Estimates, from a fitted model

For each compound: ML-estimated forbidden gap [electronvolts]; ML-estimated melting point [kelvin]; ML-estimated highest optical phonon frequency [cm^-1]; ML-estimated Debye temperature [K]
Li7Fe2H6 | 1.99, 856, 1172, 610
hexagonal CaMo0.94W0.06N2 (P63/mmc) | 1.19, 2243, 780, 660
ZnO0.15Te0.85 | 1.59, 1368, 360, 230
KFeBr4 | 2.16, 629, 273, 130
monoclinic dithallium triselenide (C2/c) | 1.08, 632, 222, 130
BiSF | 1.73, 936, 348, 200
NaCuZrS3 | 1.51, 1271, 352, 280
Li4.2389Ag0.1311Ga0.89Sn0.24Se4 | 2.64, 1098, 410, 260
GaAs0.97Sb0.03 | 1.29, 1400, 270, 340
ErCdO3 | 3.48, 1910, 612, 340
KGeP | 1.27, 959, 363, 310
Yb3FeS6 | 1.37, 1653, 346, 260
monoclinic NaSiLaO4 (P21/c) | 6.66, 1648, 939, 470
K2Sr4In3B7O20 | 4.05, 1611, 1338, 400
monoclinic Cr2C4O5F12 (C2/c) | 3.78, 535, 1633, 310
Gd2CuI2O3 | 2.73, 1621, 581, 210
Zn2.97Cd0.03N2 | 1.28, 1483, 603, 430
LiNd2K0.25Tl0.75Mo4O16 | 3.40, 1339, 939, 320
ZnCuSeV | 0.87, 1291, 287, 280
GaSb0.22As0.78 | 0.94, 1283, 263, 320
Ta5Sn2NO13 | 2.74, 1659, 985, 370
Mg0.15Cd0.85Se | 2.06, 1414, 281, 190
CdC4N3H5Br2 | 3.64, 516, 3186, 200
BaCeP2 | 0.79, 1838, 307, 250
La2V0.94As0.06NiO6 | 0.53, 2034, 700, 410
LiY2Ag3Se5 | 1.81, 1266, 268, 220
TcS0.1O1.9 | 0.61, 1722, 762, 550
Pb0.2Ir0.8Br4 | 1.36, 503, 280, 110
Ag3Cd2In3S8 | 1.91, 1206, 339, 200
Sm2Te2.7S0.3 | 0.98, 1751, 201, 200
Ag1.96Cs0.04Te | 0.17, 1143, 161, 150
Co0.94Rh0.06Sb3 | 0.25, 1125, 272, 310